Surrogate-model predictions

4H-SiC [P63mc], Cl on C's site next to interstitial Co by ML-predicted hybrid DFT (HSE06) (remark: shallow levels aren't counted) => E$_{c}$ − ε(+2/+3) 2.28 eV